Machine-learning estimates, not calculations

4H-SiC, S-on-C substitution and Cl at a site normally held by C on neighbouring sites / surrogate HSE06 / pair binding energy (Cl_C(+1) + S_C(+2) → Cl_C–S_C(+3)): -0.5 eV
monoclinic HfO2, 1NN complex of the Al_Hf substitutional defect with the Cu_i defect / estimated HSE06 / binding energy for E_F pinned at the conduction band's bottom: 0.47 eV
hexagonal GaN, complex of a Sr_Ga substitution and a Be interstitial / ML-predicted HSE06 / binding energy, neutral complex from neutral partners: 4.1 eV